# Properties predicted by machine learning for known or invented materials (not simulated directly)

[ML-r2SCAN+rVV10 with HSE06 band edges] WC-type MoP (0001) deposited on hexagonal ZnO (112̄0) (remark: this method failed a lab check): hole barrier = 2.5 eV
[ML-r2SCAN] Y₂RhGe₃ [Pmm2]: states at the Fermi level = 0.43 per eV per atom
[ML-r2SCAN] HfAsSe [Immm]: width of hyperbolic range = 0.19 eV
[ML-r2SCAN] Ba₁₅Pt [P6̄m2]: plasmonic quality −ε1/ε2 at 633 nm = 0.7